Estimates, from a fitted model

# ML-estimated band gap [eV]; ML-estimated volume per atom [Å³]
ScCr0.8Gd0.2B2O6 [R-3]: 3.84, 9.8
Lu0.85Pr0.15PO4: 8.28, 11.9
Ta0.8V0.2O2F: 3.27, 13.8
Cu8Si0.2Ge0.8Se6: 1.10, 18.4
CsHoZnS3: 3.31, 27
Co4COF6: 4.16, 11.6
Li2W1.94Te0.06O7: 3.92, 12.1
AgInS0.4Se1.6: 1.41, 26
Sn2SbSe2Br3: 1.73, 31
Ba0.7Zn0.3Cu4S3: 1.61, 17.6
As0.95Te0.05: 0.89, 24
Nb2Rb3PSe11: 1.54, 30
DyCl2.99I0.01: 6.05, 28
Ti6Cl10O7: 2.88, 19.7
CrSeBr: 1.33, 23
Cu2TiO3: 2.01, 11.7
SnLaRbS4: 2.81, 29
PtCuO3: 1.42, 11.0
KAl0.91Te1.09O6: 3.86, 13.7
Ba0.4Sr1.6ZnWO6: 3.63, 12.8
Zn8Cs5Sb7: 0.80, 32
La3Sn0.9Si5.1N11: 3.71, 13.1
MgSrSeF: 2.71, 20
Ag3SBr0.34I0.66: 1.00, 23
Au0.06Ag0.94LaGeS4: 2.70, 23
Li2SrGeSe4: 2.54, 24
Ag6Y3P5O20: 3.66, 13.1
K1.25Bi6.815Sb0.435Pb3.5Se15: 0.50, 29
Sn0.4Ca0.6S: 1.91, 24
InAg1.75Sb5.75S0.44Se10.56: 1.01, 26
Zn0.63Mn2.37O4: 1.96, 10.6
Li0.26Zn0.9Ge1.1Ga0.74N3: 3.12, 11.6